The numbers that follow are not calculations or measurements: all are machine-learned estimates of what the specified method would give. Some random noise has been added.

We report the ML-HSE06 pair stabilization energy (energy saved by combining two neutral defects into a neutral complex) for one S atom in place of a host O atom next to one Al atom in an interstitial position in SrTiO3 as 1.0 eV.
The value we adopt for the ML-HSE06 binding energy of a complex of a vacant P site and B on the In sublattice at nearest-neighbour separation in zinc-blende InP (remark: all defects neutral) is about 0.8 eV.
For Zn on the W sublattice next to one Au atom in an interstitial position in bulk 2H-WSe2 (remark: all defects neutral), the ML-HSE06 pairwise binding energy is 1.3 eV.
The ML-HSE06 number for the defect-pair binding energy of a pair of adjacent defects in zinc-blende GaAs comprising the Pt_Ga substitutional defect and one Ti atom in place of a host Ga atom (remark: all defects neutral) is about 0.4 eV.
We report the ML-HSE06 neutral-pair binding energy (positive when the pair is more stable than its separate neutral parts) for the Pd interstitial captured by an empty Al lattice site in rhombohedral LaAlO3 as 7.89 eV.
As for the Au interstitial adjacent to the Hf_W substitutional defect in bulk 2H-WS2, the neutral complex binding energy with ML-HSE06 comes out at 1.2 eV.
